Estimated by a model fitted to DFT

Q: What does ML-predicted r²SCAN+rVV10 give for the MgCu₂(111)/WN(0001) interface?
A: The interface separation energy is 4.8 J m-2.

Task: estimate the ML-predicted r²SCAN+rVV10 result for the Pt(111)/LaMg₂(111) interface.
Answer: interface separation energy 4.3 J m-2

Task: estimate the ML-predicted r²SCAN+rVV10 result for P-6m2 NbN(10-11) on Im-3m Fe(110).
Answer: interface separation energy 4 J m-2

Task: estimate the ML-predicted r²SCAN+rVV10 result for Cmcm BaPd(010) on I-4 Ni3P(110).
Answer: interface separation energy 1.6 J m-2

Q: What does ML-predicted r²SCAN+rVV10 give for the Mo₃B₂(100)/TaIrTe₄(001) interface?
A: The interface separation energy is 1.8 J m-2.

Task: estimate the ML-predicted r²SCAN+rVV10 result for the SrZn₂P₂(0001)/MoO₃(100) interface.
Answer: interface separation energy 0.6 J m-2

Q: What does ML-predicted r²SCAN+rVV10 give for the TaAs(001)/AlP(100) interface (remark: this method failed a lab check: work of separation)?
A: The interface separation energy is 3.2 J m-2.

Task: estimate the ML-predicted r²SCAN+rVV10 result for the CuAl₂(101)/In(110) interface.
Answer: interface separation energy 1.5 J m-2